Surrogate-model predictions

crystal & theory & remark & work of separation [J/m2] \\
\hline
interface between Hf(0001) and α-cristobalite-type SiO$_2$(001) & ML-r2SCAN+rVV10 & this method failed a lab check: a work of adhesion's change between two substrates & 3.09 \\
Ta$_2$Se(001) on a Ni$_3$Sn$_4$(20$\bar{1}$) substrate & ML-r2SCAN+rVV10 & - & 0.67 \\